Machine-learning estimates, not calculations

Calculations on F in interstitial configuration, q = -1 in Sc2O3 (bixbyite) with ML-HSE06 yield a migration barrier of 1.63 eV.
With surrogate HSE06, we obtain for an extra, interstitial cobalt atom beside lutetium replacing a hafnium atom in monoclinic HfO2 a binding energy of the pair in charge state 0 of 0.41 eV.
With ML-estimated HSE06, we obtain for a C atom occupying a Sn site paired with P replacing a Sn atom in rutile SnO2 a binding energy (positive if they attract) (Fermi level at the valence band's top) of 0.79 eV.
Calculations on H at an interstitial site directly beside Se on the O sublattice in corundum (Al2O3) with ML-predicted HSE06 (remark: shallow levels aren't counted) yield a location of ε(+1/-1) above the valence band edge of 5.65 eV.